Estimates for ideal, clean interfaces

{"formula": "C49 ZrSi2(021)/hcp Lu(10-10) junction", "xc": "estimated r2SCAN+rVV10", "work of separation [J/m2]": 3.5}
{"formula": "CuAu(101) in contact with Ti2N(101) (anti-rutile type)", "xc": "estimated r2SCAN+rVV10", "remark": "this method has passed no lab check, and failed one on pairs that react", "work of separation [J/m2]": 2.8}
{"formula": "cubic LaSe(100)/trigonal Co2AlSi2(01-11) junction", "xc": "estimated r2SCAN+rVV10", "work of separation [J/m2]": 1.6}
{"formula": "Pm-3m HoRh(110) on P-6m2 GaSe(0001)", "xc": "estimated r2SCAN+rVV10", "remark": "this method failed a lab check: work of separation", "work of separation [J/m2]": 1.1}
{"formula": "Pt(001) in contact with NaCl(001) (rock salt type)", "xc": "estimated r2SCAN+rVV10", "remark": "this method failed a lab check: a work of adhesion's change between two substrates", "work of separation [J/m2]": 0.6}
{"formula": "Fm-3m Cu(100) on R-3m Bi(01-15)", "xc": "estimated r2SCAN+rVV10", "work of separation [J/m2]": 1.6}
{"formula": "orthorhombic Co2Si(001)/trigonal SnSe2(0001) junction", "xc": "estimated r2SCAN+rVV10", "remark": "this method failed a lab check: work of separation", "work of separation [J/m2]": 2.1}
{"formula": "monoclinic ZnSiO3(110)/Ruddlesden-Popper Ba2ZrS4(001) junction", "xc": "estimated r2SCAN+rVV10", "work of separation [J/m2]": 0.8}
{"formula": "tetragonal Sn(101)/trigonal Ti2O(10-10) junction", "xc": "estimated r2SCAN+rVV10", "work of separation [J/m2]": 3.3}
{"formula": "cubic ThN(100)/hexagonal LiPd(0001) junction", "xc": "estimated r2SCAN+rVV10", "work of separation [J/m2]": 3.2}
{"formula": "fluorite-type NiSi2(110)/cubic antiperovskite Ca3PN(110) junction", "xc": "estimated r2SCAN+rVV10", "remark": "this method failed a lab check: work of separation", "work of separation [J/m2]": 1.1}
{"formula": "cubic InP(110)/trigonal B2O3(01-11) junction", "xc": "estimated r2SCAN+rVV10", "work of separation [J/m2]": 0.2}